Values estimated by a neural network (not calculations):

Within ML-r2SCAN+rVV10, Tl5NbTe4Cl2 (space group Amm2) is found to have a predicted band gap of 1.00 eV. Within ML-r2SCAN with HSE06 band edges, Sr on Ag's site in AgBiSe2 (space group R-3m) (in the growth that favours it most) (remark: further charges may be stable) is found to have a formation energy with Fermi level in mid gap of 0.46 eV.